Estimated by a model fitted to DFT

| compound | symmetry | case | functional | remark | result |
|---|---|---|---|---|---|
| monoclinic Ga₂O₃ | - | complex of an interstitial Cu atom and a Si atom occupying a Ga lattice site | surrogate hybrid DFT (HSE06) | - | binding energy of the complex (positive means attraction) for Fermi level at the host's own trapped hole's level -1.96 eV |
| corundum (Al₂O₃) | - | complex of a Li atom occupying an Al lattice site and a Cl atom occupying an O lattice site | ML-hybrid DFT (HSE06) | shallow levels aren't counted | transition level ε(+/0) measured from the VBM 1.26 eV |
| InP | - | complex of an interstitial C atom and a Si atom occupying an In lattice site | estimated hybrid DFT (HSE06) | shallow levels aren't counted | transition level ε(+/0) measured from the VBM 0.88 eV |
| diamond-cubic C | - | Au–vacancy pair moving on the C sublattice, singly positive | surrogate hybrid DFT (HSE06) | - | migration barrier 8.57 eV |
| ferroelectric orthorhombic HfO₂ | - | complex of a Si atom occupying a Hf lattice site and a Lu atom occupying a Hf lattice site | estimated hybrid DFT (HSE06) | - | binding energy of the complex (positive means attraction) for neutral defects 0.79 eV |
| MgO | - | complex of an interstitial Cl atom and an Y atom occupying a Mg lattice site | surrogate hybrid DFT (HSE06) | shallow levels aren't counted | transition level ε(+/0) measured from the VBM 3.75 eV |
| WSe2 | P63/mmc | Sn migration by the interstitial mechanism, bulk 2H, charge 0 | ML-DFT (r2SCAN) | - | migration barrier 1.25 eV |
| wurtzite GaN | P63mc | Sr on Ga's site next to W on Ga's site | ML-estimated hybrid DFT (HSE06) | shallow levels aren't counted | transition level ε(+/0) measured from the VBM 2.36 eV |
| romarchite (SnO) | - | complex of a Na atom occupying a Sn lattice site and a B atom occupying a Sn lattice site | ML-hybrid DFT (HSE06) | - | binding energy of the complex (positive means attraction) for neutral defects 1 eV |
| β-Si₃N₄ | - | complex of a Te atom occupying a N lattice site and a B atom occupying a Si lattice site | ML-predicted hybrid DFT (HSE06) | - | binding energy of the complex (positive means attraction) for B_Si⁰ + Te_N²⁺ ⇌ (B_Si-Te_N)²⁺ 2.51 eV |
| SiC | P63mc | Mo migration by the vacancy mechanism, 4H, on C's site, paired with a vacancy of C, charge -1 | ML-estimated DFT (r2SCAN) | - | migration barrier 4.48 eV |
| sinoite (Si₂N₂O) | - | complex of an interstitial Cu atom and a Sb atom occupying a Si lattice site | estimated hybrid DFT (HSE06) | - | binding energy of the complex (positive means attraction) for neutral defects 3.31 eV |
| InGaZnO4 | P2/m | Be on Zn's site next to K on Zn's site, an ordered alloy | ML-predicted hybrid DFT (HSE06) | - | binding energy of the complex (positive means attraction) for Be_Zn⁰ + K_Zn⁺ ⇌ (Be_Zn-K_Zn)⁺ 0.84 eV |
| ZnO | - | diffusion of interstitial N, triply positive | ML-predicted hybrid DFT (HSE06) | - | migration barrier 1.43 eV |
| hexagonal La2O3 | P-3m1 | Sn on La's site next to interstitial Cr | estimated hybrid DFT (HSE06) | - | binding energy of the complex (positive means attraction) for Sn_La³⁻ + Crᵢ⁰ ⇌ (Sn_La-Crᵢ)³⁻ 1.24 eV |
| GaAs | - | complex of a Re atom occupying a Ga lattice site and a Mg atom occupying a Ga lattice site | ML-predicted hybrid DFT (HSE06) | - | binding energy of the complex (positive means attraction) for neutral defects 1 eV |
| cubic In₂O₃ | - | complex of a Sr atom occupying an In lattice site and a Ca atom occupying an In lattice site | estimated hybrid DFT (HSE06) | - | binding energy of the complex (positive means attraction) for Ca_In⁻ + Sr_In⁻ ⇌ (Ca_In-Sr_In)²⁻ -0.43 eV |
| fluorite-type CaF₂ | - | diffusion of interstitial I, singly positive | estimated DFT (r2SCAN) | - | migration barrier 1.14 eV |
| AlN | - | complex of a Te atom occupying a N lattice site and a C atom occupying a N lattice site | estimated hybrid DFT (HSE06) | - | binding energy of the complex (positive means attraction) for C_N⁻ + Te_N⁺ ⇌ (C_N-Te_N)⁰ 0.79 eV |
| diamond-cubic Ge | Fd-3m | vacancy of Ge next to interstitial Na | ML-predicted hybrid DFT (HSE06) | - | binding energy of the complex (positive means attraction) for V_Ge³⁻ + Naᵢ⁺ ⇌ (V_Ge-Naᵢ)²⁻ 1.25 eV |
| α-quartz SiO₂ | - | diffusion of interstitial Se, doubly negative | ML-predicted DFT (r2SCAN) | - | migration barrier 0.58 eV |
| Si | - | diffusion of interstitial W, doubly positive | surrogate hybrid DFT (HSE06) | - | migration barrier 1.73 eV |
| CdTe | - | complex of an interstitial Fe atom and a Mg atom occupying a Cd lattice site | ML-predicted hybrid DFT (HSE06) | - | binding energy of the complex (positive means attraction) for n-type limit, E_F = E_c 0.1 eV |
| h-BN | - | complex of a Li atom occupying a B lattice site and a Cl atom occupying a N lattice site | ML-predicted hybrid DFT (HSE06) | - | binding energy of the complex (positive means attraction) for Cl_N²⁺ + Li_B²⁻ ⇌ (Cl_N-Li_B)⁰ 4.61 eV |